{"formula": "In0.3125Al0.4375Ga0.25N/Al0.3125Ga0.6875N heterojunction, (0001) orientation, at the in-plane lattice constant of GaN", "xc": "ML-HSE06 + spin-orbit coupling", "remark": "this method failed a lab check", "electron barrier from the first layer into the second [eV]": 0.78}